Machine-learning estimates, not calculations

{"compound": "tetragonal MnIr(110)/β′-TaRu(101) interface", "method": "ML-r²SCAN+rVV10", "work of separation [J/m²]": 4.8}
{"compound": "P6/mmm ScB2(10-11) on P63/mmc MoS2(0001)", "method": "ML-r²SCAN+rVV10", "remark": "this method failed a lab check: work of separation", "work of separation [J/m²]": 0.94}
{"compound": "hexagonal WC(10-10)/anti-ThCr2Si2-type Gd2BiO2(103) interface", "method": "ML-r²SCAN+rVV10", "work of separation [J/m²]": 1.87}
{"compound": "tetragonal Ta5Ge3(110)/trigonal GaAsO4(01-12) interface", "method": "ML-r²SCAN+rVV10", "remark": "this method failed a lab check: work of separation", "work of separation [J/m²]": 3.32}
{"compound": "tetragonal Hf3Si2(100)/X1-La2SiO5(100) interface", "method": "ML-r²SCAN+rVV10", "remark": "this method failed a lab check: work of separation", "work of separation [J/m²]": 1.71}
{"compound": "L21 Co2FeAl(111)/hexagonal TaSi2(0001) interface", "method": "ML-r²SCAN+rVV10", "work of separation [J/m²]": 4.65}
{"compound": "Fm-3m Au(110) on I-42d CuAlTe2(001)", "method": "ML-r²SCAN+rVV10", "remark": "this method failed a lab check: work of separation", "work of separation [J/m²]": 1.48}
{"compound": "hexagonal Ti3Se4(10-10)/SiO2(100) (I-42d) interface", "method": "ML-r²SCAN+rVV10", "remark": "this method failed a lab check: work of separation", "work of separation [J/m²]": 2.05}